Calculated results with some random noise added

Calculations on a single F atom replacing C immediately neighbouring a single Ga atom replacing Si in 4H-SiC (space group P63mc) with approximate HSE06 yield a binding energy with the Fermi level at mid-gap of 1.1 eV.